Estimated by a model fitted to DFT

## Fm-3m Rh(111) on Cmcm LaRh(111)
estimated r2SCAN+rVV10 results
separation work: 3.51 J/m²

## Cccm SrGa2Te4(010) on R-3m MgAl2Se4(0001)
estimated r2SCAN+rVV10 results
separation work: 0.23 J/m²

## Pm-3m strontium zirconate (110) deposited on Pa-3 platinum diphosphide (110)
estimated r2SCAN+rVV10 results
separation work: 1.42 J/m²

## P-31m lithium hexafluorozirconate (20-21) deposited on Fm-3m rubidium hexachlorostannate (110)
estimated r2SCAN+rVV10 results
separation work: 0.31 J/m²

## R-3m magnesium cyanamide (01-12) deposited on R-3m RbSmO2(10-14)
estimated r2SCAN+rVV10 results
separation work: 0.59 J/m²

## CuAu(101) in contact with CrB-structured yttrium monosilicide (111)
estimated r2SCAN+rVV10 results
remark: this method has passed no lab check, and failed one on pairs that react
ideal work of separation (W_sep): 2.21 J/m²

## Pbam Ru5Si3(010) deposited on I41md niobium arsenide (001)
estimated r2SCAN+rVV10 results
separation work: 4.75 J/m²

## Fm-3m iridium(111) deposited on Cmcm FeAl6(111)
estimated r2SCAN+rVV10 results
separation work: 4.96 J/m²

## Pt3Sn(111) on V2O5(001) (shcherbinaite structure)
estimated r2SCAN+rVV10 results
remark: this method failed a lab check: a work of adhesion's change between two substrates
ideal work of separation (W_sep): 0.84 J/m²

## Fm-3m niobium nitride (100) deposited on Fm-3m neodymium monotelluride (100)
estimated r2SCAN+rVV10 results
separation work: 1.32 J/m²

## R-3c sodium nitrate (0001) deposited on R-3 ZnPdF6(0001)
estimated r2SCAN+rVV10 results
separation work: 0.54 J/m²

## Pnma Cr3C2(001) on Fm-3m MgSe(100)
estimated r2SCAN+rVV10 results
remark: this method failed a lab check: work of separation
separation work: 1.68 J/m²

## I4/mmm zirconium trialuminide (001) deposited on P42/mnm dititanium nitride (110)
estimated r2SCAN+rVV10 results
separation work: 3.36 J/m²

## Fm-3m holmium monosulfide (100) deposited on Pm-3m NdCd(111)
estimated r2SCAN+rVV10 results
separation work: 1.37 J/m²

## Pm-3n niobium-tin(111) deposited on R-3c titanium(III) oxide (0001)
estimated r2SCAN+rVV10 results
separation work: 2.58 J/m²

## R-3c aluminum fluoride (10-11) deposited on Pnma strontium carbonate (100)
estimated r2SCAN+rVV10 results
separation work: 1.33 J/m²

## I4/mmm In(110) on Cmcm YSi(010)
estimated r2SCAN+rVV10 results
separation work: 1.53 J/m²

## P4/nmm TaMoN(001) on P3121 BaZnO2(01-12)
estimated r2SCAN+rVV10 results
remark: this method failed a lab check: work of separation
separation work: 1.53 J/m²

## Pm-3m Pd3Sn(111) deposited on Pm-3m nickel monoaluminide (110)
estimated r2SCAN+rVV10 results
separation work: 3.06 J/m²

## P63/mmc Tc(0001) on Fm-3m NaBr(100)
estimated r2SCAN+rVV10 results
remark: this method failed a lab check: work of separation
separation work: 0.61 J/m²

## I41/a BaMoO4(001) on Pnma SrSnO3(010)
estimated r2SCAN+rVV10 results
separation work: 1.34 J/m²

## C2/m niobium diantimonide (001) deposited on I-42m Ag2BaGeS4(100)
estimated r2SCAN+rVV10 results
remark: this method failed a lab check: work of separation
separation work: 1.62 J/m²

## Pbcn FeAl3Si2(001) deposited on P-3m1 Co2AlSi2(01-11)
estimated r2SCAN+rVV10 results
separation work: 2.82 J/m²

## I4/mmm diplatinum silicide (101) deposited on I4/mmm TaNi2(001)
estimated r2SCAN+rVV10 results
separation work: 3.69 J/m²